Predictions of a model fitted to DFT.

compound & method & remark & estimated Tauc optical gap [eV] \\
\hline
amorphous Si$_{22}$P$_{8.5}$Al$_{2.8}$Zr$_{2.1}$O$_{46.5}$N$_{18.1}$ & ML-r2SCAN with HSE06's shift & a learned potential made the glass; this method failed a lab check & 4.55 \\
amorphous Ti-Te-Sr-O (cation ratio Ti:Te:Sr = 48:38:14) & ML-r2SCAN with HSE06's shift & a learned potential made the glass; this method failed a lab check & 3.73 \\
amorphous Al-Sn-Y-O (cation ratio Al:Sn:Y = 63:28:9) & ML-r2SCAN with HSE06's shift & a learned potential made the glass; this method failed a lab check & 3.89 \\
amorphous P-B-O (cation ratio P:B = 74:26) & ML-r2SCAN with HSE06's shift & a learned potential made the glass; this method failed a lab check & 7.50 \\
amorphous Hf-Al-Y-O (cation ratio Hf:Al:Y = 36:35:29) & ML-r2SCAN with HSE06's shift & a learned potential made the glass; this method failed a lab check & 5.69 \\
amorphous Hf-La-Ti-Y-O (cation ratio Hf:La:Ti:Y = 50:25:15:10) & ML-r2SCAN with HSE06's shift & a learned potential made the glass; this method failed a lab check & 4.55 \\
amorphous Y-Al-Ti-O (cation ratio Y:Al:Ti = 62:22:16) & ML-r2SCAN with HSE06's shift & a learned potential made the glass; this method failed a lab check & 4.62 \\
amorphous Si$_{33.1}$Al$_{4.1}$O$_{44}$N$_{18.9}$ & ML-r2SCAN with HSE06's shift & a learned potential made the glass; this method failed a lab check & 5.61 \\
amorphous Zn75Fe17Si8 oxide & ML-r2SCAN with HSE06's shift & a learned potential made the glass; this method failed a lab check & 2.82 \\
amorphous Zr-La (3 at.% La, balance Zr) & ML-r2SCAN with HSE06's shift & a learned potential made the glass; this method failed a lab check & 2.52 \\
amorphous Si47Hf46Al7 oxide & ML-r2SCAN with HSE06's shift & a learned potential made the glass; this method failed a lab check & 6.01 \\
amorphous Ni44Si42Ge14 oxide & ML-r2SCAN with HSE06's shift & a learned potential made the glass; this method failed a lab check & 4.90 \\